Estimates, from a fitted model

For each compound: ML-estimated modulus of elasticity [GPa]; ML-estimated average atomic volume [Å³]; ML-estimated room-temperature thermal conductivity [W/(cm K)]
SrIn4Se7 is 42 28.1 0.0070
AgNiSn is 110 16.58 0.440
Nb0.25Ta0.75 is 160 18.03 0.52
HoAl3C3 is 300 12.39 0.100
Ca2NCl0.96F0.04 is 110 18.96 0.0418
Sm2MgSn2 [P4/mbm, tetragonal] is 90 27.1 0.083
Zr0.3Ti0.7 is 100 19.35 0.160
Nd0.4Al1.6O3 [Ia-3, cubic] is 230 10.95 0.0447
Ta0.9Fe0.1 is 210 17.51 0.200
HBiTeO [P4/nmm, tetragonal] is 40 19.11 0.0124
Mn2.57Te0.43 [P63/mmc, hexagonal] is 120 14.86 0.0486
TiSiO4 is 240 10.76 0.061
Pt0.56Ta0.44B2 is 350 9.42 0.255